Approximate values: calculated results with some random noise added.

Result for Si on Hf's site next to interstitial O in HfO2 (Pca21), approximate HSE06 level, E_bind (energy cost of separating the pair) for neutral pair from neutral constituents: 0.6 eV.
The approximate HSE06 prediction for the energy of the substitutional solute deep inside the Si region, relative to the primary interface site of Al in place of Ge or Si at the interface of Si0.75Ge0.25 on Si(001) (1.69×10¹⁴ per cm²) (remark: the alloy is an ordered stand-in) is 0.20 eV.
Approximate HSE06 puts the transition level ε(0/-) measured down from the CBM for a native N interstitial adjacent to Sc incorporated on the Ga sublattice (Nᵢ–Sc_{Ga}) in GaN at about 0.69 eV.
The entry for Mn hopping between interstitial positions in rhombohedral Al₂O₃ (R-3c, no. 167, corundum, q = +1) (remark: At the highest saddle the closed shell isn't the lowest electronic state; If the spin changes on the way, to 4 unpaired electrons, the barrier in r2SCAN could be as low as 2.69 eV; If the spin changes on the way, to 4 unpaired electrons, the barrier in HSE06 could be as low as 2.47 eV; If the spin changes on the way, to 2 unpaired electrons, the barrier in r2SCAN in the smaller cell could be as low as 3.43 eV) records the approximate r2SCAN migration energy in the (0 0 1) plane as 4.53 eV.
